Mg2Er on ZnTe(001) / ML-r2SCAN / energy per unit interface area: -0.77 J/m²
GeO8Sn3U8 in No. 35 / ML-r2SCAN / G-modulus: 45.7 GPa
film of HfSr on a-ZrO2, with 7 O/nm² at the interface / ML-r2SCAN (remark: a learned potential made the glass; this method failed a lab check) / gate electrode EWF: 3.49 eV
a-Al0.37Zr0.33Hf0.3O1.581N0.156 / ML-r²SCAN+rVV10 (remark: a learned potential made the glass) / formation energy per atom: -3.33 eV atom⁻¹
In0.1875Al0.8125As/Al0.125In0.875P0.8125Sb0.1875 on InP(110) / ML-HSE06 + spin-orbit coupling (remark: this method failed a lab check) / ΔEv (In0.1875Al0.8125As relative to Al0.125In0.875P0.8125Sb0.1875): -0.26 eV
InAlSb2 in Cmm2, O on Sb's site / ML-r²SCAN with HSE06 band edges (remark: further charges may be stable) / (+/0) level relative to the valence band maximum: 0.34 eV
Ca2LuO6Ru in No. 14 / ML-r2SCAN / isotope-pure κph at T = 300 K, averaged over directions (BTE, r2SCAN): 4.3 W m⁻¹ K⁻¹
Ca3P4Pd2 in No. 12 / ML-r2SCAN / G-modulus: 44.3 GPa
ZrPtAu in I4mm / ML-r2SCAN / Drude plasma energy ħΩ_p: 4.52 eV
(0001)-oriented Co2CsSb2Th surface in No. 194 / ML-r2SCAN / work function φ: 1.40 eV
(010)-oriented LaN4Sc3 surface in No. 13 / ML-r2SCAN / ionization energy: 2.95 eV
Mg3Sb2(0001) (P-3m1) on top of Sr3SiO5(110) (P4/ncc) / ML-r²SCAN+rVV10 with HSE06 band edges / ΔEv (Mg3Sb2 relative to Sr3SiO5): 2.90 eV
C8H12N6NiO6 in P21/c / ML-r²SCAN+rVV10 / bulk modulus: 23.7 GPa
Cu3FeGa3Pt2Ti2 in No. 65, single Fe ↔ Ga site swap, charge: 0 / ML-r2SCAN / swap energy ΔE_swap for two nearby atoms: 0.22 eV
BLiS3Zn in No. 9, 300 K / ML-r2SCAN / isotopically pure κph: 6.2 W m⁻¹ K⁻¹
AgLa2Se5Y in No. 36 / ML-r²SCAN+rVV10 / effective mass (holes): 0.67 m_0
Y2CoGe5 in P-4m2 / ML-r2SCAN / formation energy per atom: -0.52 eV atom⁻¹
(001)-oriented FeMnO2 surface in No. 113, from the bulk band edges / ML-r²SCAN+U / ionization energy: 4.21 eV
AgGa2Mn in No. 123 / ML-PBEsol / resistivity ρ at 300 K: 14.0 μΩ cm
MgO4Rh2 in No. 227, fluorine dopant on an oxygen site (FO) / ML-r²SCAN with HSE06 band edges (remark: further charges may be stable) / (0/−) level relative to the valence band maximum: 2.65 eV
film of crystalline Nb3ZrC4 on a-ZrO2 / ML-r2SCAN (remark: a learned potential made the glass) / work of adhesion Wad for rigid separation: 1.84 J/m²
a-Al0.58Si0.42O0.873N0.558 / ML-r2SCAN (remark: a learned potential made the glass) / formation energy per atom: -2.24 eV atom⁻¹
a-Al0.29Hf0.27Sr0.27Si0.17O0.432N0.768 / ML-r²SCAN with HSE06's shift (remark: a learned potential made the glass; this method failed a lab check) / predicted band gap energy by the Tauc method: 3.54 eV
α-Ga2O3(0001)/Pt2Si interface / ML-r²SCAN with HSE06 band edges (remark: this method failed a lab check) / n-type Schottky barrier: 0.91 eV
a-Hf0.95Zr0.05O1.021N0.653 / ML-r²SCAN+rVV10 (remark: a learned potential made the glass) / modulus of elasticity in tension: 165 GPa
film of crystalline Pt3Pb on a-ZrO2 / ML-r2SCAN (remark: a learned potential made the glass) / work of adhesion Wad for rigid separation: 0.88 J/m²
a-(La2O3)0.343(ZnO)0.507(In2O3)0.149 / ML-r²SCAN+rVV10 (remark: a learned potential made the glass) / modulus of elasticity in tension: 83 GPa
GaN(000-1)/CrB2 interface / ML-r2SCAN / energy per unit interface area: 2.10 J/m²
interface of CdSe0.3125Te0.6875 with InP0.6875Sb0.3125, pseudomorphic on InP(110) / ML-HSE06 + spin-orbit coupling (remark: this method failed a lab check) / ΔEc (InP0.6875Sb0.3125 relative to CdSe0.3125Te0.6875): -0.08 eV
Pt(111) on YTaO4(010) (M′-fergusonite structure) / ML-r²SCAN+rVV10 with HSE06 band edges / n-type Schottky barrier: 1.93 eV
F8HgY2 in No. 12 / ML-r²SCAN+rVV10 / formation energy per atom: -3.66 eV atom⁻¹
BiCs2F6Na in No. 225 / ML-r2SCAN / formation energy per atom: -2.88 eV atom⁻¹